Surrogate-model predictions

ML-estimated r2SCAN+rVV10 run on IrGe (011) (Pnma) on top of Gd3GaO6 (110) (Cmc21) (remark: this method failed a lab check: work of separation) finished: work of interfacial separation = 1.37 J m⁻²
ML-estimated r2SCAN+rVV10 run on I-42d AgAlTe2(110) on F-43m TaRuSb(110) finished: work of interfacial separation = 1.86 J m⁻²
ML-estimated r2SCAN+rVV10 run on NbAs2 (10-1) (C2/m) on top of TaN (100) (Fm-3m) finished: work of interfacial separation = 1.71 J m⁻²
ML-estimated r2SCAN+rVV10 run on Li (111) (Im-3m) on top of PdHg (110) (P4/mmm) finished: work of interfacial separation = 2.02 J m⁻²
ML-estimated r2SCAN+rVV10 run on PtGe2 (110) (Pnnm) on top of PdCu3 (110) (Pm-3m) finished: work of interfacial separation = 2.84 J m⁻²
ML-estimated r2SCAN+rVV10 run on ZrGe (001) (Pnma) on top of ZrTe (10-11) (P-6m2) finished: work of interfacial separation = 2.24 J m⁻²
ML-estimated r2SCAN+rVV10 run on La2BiO2 (101) (I4/mmm) on top of TaNi2 (110) (I4/mmm) finished: work of interfacial separation = 2.31 J m⁻²
ML-estimated r2SCAN+rVV10 run on ThGe (100) (Fm-3m) on top of NbB (010) (Cmcm) finished: work of interfacial separation = 3.03 J m⁻²
ML-estimated r2SCAN+rVV10 run on InN (11-20) (P63mc) on top of CuI (110) (F-43m) finished: work of interfacial separation = 0.6 J m⁻²
ML-estimated r2SCAN+rVV10 run on Fm-3m Mg2Si(110) on Fm-3m NaF(100) finished: work of interfacial separation = 0.47 J m⁻²
ML-estimated r2SCAN+rVV10 run on KMgF3 (100) (Pm-3m) on top of Si (110) (Fd-3m) finished: work of interfacial separation = 0.33 J m⁻²
ML-estimated r2SCAN+rVV10 run on Ba (110) coating on ZrSi2 (001) (remark: this method has passed no lab check, and failed one on pairs that react) finished: work of separation (WoS) = 1.55 J m⁻²
ML-estimated r2SCAN+rVV10 run on ThP (100) (Fm-3m) on top of ZnSiAs2 (110) (I-42d) (remark: this method failed a lab check: work of separation) finished: work of interfacial separation = 1.25 J m⁻²
ML-estimated r2SCAN+rVV10 run on P4/nmm BiOI(001) on R-3m NaLuS2(0001) finished: work of interfacial separation = 0.29 J m⁻²
ML-estimated r2SCAN+rVV10 run on Bi (0001) (R-3m) on top of YSF (0001) (P63/mmc) (remark: this method failed a lab check: work of separation) finished: work of interfacial separation = 0.29 J m⁻²
ML-estimated r2SCAN+rVV10 run on LaRh (001) (Cmcm) on top of La2O3 (01-11) (P-3m1) (remark: this method failed a lab check: work of separation) finished: work of interfacial separation = 1.1 J m⁻²